{"compound": "In0.0625Ga0.9375As/Si0.28125Ge0.71875 interface (substrate: Ge(110))", "method": "ML-HSE06+SOC", "remark": "this method failed a lab check", "valence band offset of the first layer with respect to the second layer [eV]": -0.35}
{"compound": "Zn0.875Mg0.125Te/AlAs0.125Sb0.875 interface (substrate: InAs(110))", "method": "ML-HSE06+SOC", "remark": "this method failed a lab check", "valence band offset of the first layer with respect to the second layer [eV]": -0.46}
{"compound": "In0.3125Ga0.6875P/Al0.8125Ga0.1875As interface (substrate: GaAs0.5625P0.4375(001))", "method": "ML-HSE06+SOC", "remark": "this method failed a lab check", "valence band offset of the first layer with respect to the second layer [eV]": -0.09}
{"compound": "In0.25Al0.75N/In0.125Al0.6875Ga0.1875N on Al0.375Ga0.625N(0001)", "method": "ML-HSE06+SOC", "remark": "this method failed a lab check", "valence band offset of the first layer with respect to the second layer [eV]": 0.15}